* RbYMo2O8 in P-3m1: ML-hybrid DFT (HSE06) electronic permittivity 2.73
* (100) K3CrIn3TeI13 surface in Fdd2, from the bulk band edges: ML-r2SCAN+rVV10 ionization energy 6.17 eV
* (100) KNdTe2 surface in Fd-3m, from the bulk band edges: ML-hybrid DFT (HSE06) (remark: 4f levels left out) ionization energy 4.93 eV
* rhombohedral ZnGeO3(0001)/cubic GaP(110) junction: ML-r2SCAN+rVV10 with HSE06 band edges valence offset (film less substrate) -2.16 eV